Surrogate-model predictions

Compound & Method & Remark & Work of separation W$_{sep}$ [J m-2] \\
\hline
film of fcc Cu(100) on cubic Ba$_{3}$SnO(100) & estimated r2SCAN+rVV10 & - & 1.69 \\
film of cubic LaSe(100) on cementite-type Cr$_{3}$C(010) & estimated r2SCAN+rVV10 & - & 2.72 \\
R3m NiS(11-20) on P-3m1 TiS2(0001) & estimated r2SCAN+rVV10 & this method failed a lab check: work of separation & 0.37 \\
film of fcc Au(111) on Td-WTe$_{2}$(001) & estimated r2SCAN+rVV10 & - & 0.64 \\
film of hexagonal WN(10$\bar{1}$0) on orthorhombic FeAl$_{3}$Si$_{2}$(001) & estimated r2SCAN+rVV10 & - & 2 \\
film of cubic ScPtSb(100) on chalcopyrite AgInTe$_{2}$(001) & estimated r2SCAN+rVV10 & - & 1.42 \\
Pnma SrRuO3(010) on P-6m2 WN(10-12) & estimated r2SCAN+rVV10 & - & 5.39 \\
film of hexagonal TaS$_{2}$(0001) on trigonal ThCu$_{2}$P$_{2}$(0001) & estimated r2SCAN+rVV10 & this method failed a lab check: work of separation & 0.79 \\
diamond-type C(111)/La(001) interface & estimated r2SCAN+rVV10 & this method failed its lab check & 1.73 \\
Pm-3n Mo3Si(100) on Pm-3m YZn(110) & estimated r2SCAN+rVV10 & - & 3.18 \\
Fm-3m Li2Se(110) on R-3 Ba2BiSbO6(11-20) & estimated r2SCAN+rVV10 & - & 0.82 \\
Al$_{2}$SiO$_{5}$(001)/TiN(001) interface & estimated r2SCAN+rVV10 & this method failed a lab check: a work of adhesion's change between two substrates & 0.91 \\